Estimates, from a fitted model

ML-estimated Young modulus [GPa]:
hafnium sulfide (HfS) [Fm-3m]: 174
Ti0.97In0.03 intermetallic: 119
CeMg4Sb12: 65
hafnium tungsten carbide (Hf0.85W0.15C): 457
NbSi: 296
titanium tungsten carbide (Ti0.2W0.8C) [Fm-3m]: 562
Gd2O12S3: 71
Mg2.97Y0.03Sb1.5Bi0.5: 38.6
Mo8Ag5: 196
KS4SiSm: 38.6
tantalum niobium nickel carbide (Ta7Nb3Ni3C7): 332
yttrium europium niobium oxide (YEu2NbO7) [Cmcm]: 193
cerium chromium carbide (Ce0.3Cr0.7C) [Fm-3m]: 299
magnesium germanide (MgGe2): 67
ZrFe6Al6 intermetallic: 218
Er2Si1.95Ge0.05O7 [P2_1/c]: 179